# Estimates from a network trained on simulations for possibly hypothetical materials (not simulated directly)

Task: estimate the ML-r²SCAN result for Sc2IrGa6 (Cmmm).
Answer: intraband plasma frequency 4.29 eV

Task: estimate the ML-r²SCAN result for Be$_{6}$Ni$_{9}$Ir (P6$_{3}$22).
Answer: intraband plasma frequency 3.37 eV

Task: estimate the ML-r²SCAN result for ScAlZn17 (R3m).
Answer: intraband plasma frequency 4.42 eV

Task: estimate the ML-r²SCAN result for LaPd5Sn2 (Immm).
Answer: intraband plasma frequency 3.88 eV

Task: estimate the ML-r²SCAN+rVV10 result for PtTe$_{5}$ (Cmmm).
Answer: intraband plasma frequency 5.39 eV

Task: estimate the ML-r²SCAN, from the Fermi surface result for Sn$_{3}$Hg$_{2}$Y (P2/c).
Answer: mean plasma energy ħω_p 4.82 eV

Q: What does ML-r²SCAN give for Ti$_{5}$Si$_{3}$Ge$_{2}$Os$_{5}$ (I$\bar{4}$m2)?
A: The intraband plasma frequency is 1.66 eV.

Q: What does ML-r²SCAN give for SrPd$_{2}$SbAs (P4/nmm)?
A: The intraband plasma frequency is 4.21 eV.

Task: estimate the ML-r²SCAN result for Sc$_{4}$ZrIn (Pmmm).
Answer: ħω_p (r²SCAN) 2.48 eV

Task: estimate the ML-r²SCAN result for HfZn2Sn (P4/mmm).
Answer: intraband plasma frequency 5.90 eV

Q: What does ML-r²SCAN give for Ta$_{9}$Ti$_{2}$Zn$_{2}$Ru$_{9}$ (P4mm)?
A: The intraband plasma frequency is 3.19 eV.

Task: estimate the ML-r²SCAN result for SmReB4 (Pbam).
Answer: intraband plasma frequency 2.50 eV

Task: estimate the ML-r²SCAN+rVV10 result for Y$_{4}$InGe$_{2}$Te$_{5}$ (P2/m).
Answer: intraband plasma frequency 2.77 eV

Q: What does ML-r²SCAN give for La$_{4}$IrIn$_{2}$ (C2/m)?
A: The intraband plasma frequency is 2.57 eV.

Task: estimate the ML-r²SCAN+rVV10 result for Y4Bi2N (I4/mmm).
Answer: intraband plasma frequency 2.99 eV

Q: What does ML-r²SCAN give for Ba$_{6}$Y$_{2}$Cu (Fm$\bar{3}$m)?
A: The intraband plasma frequency is 1.82 eV.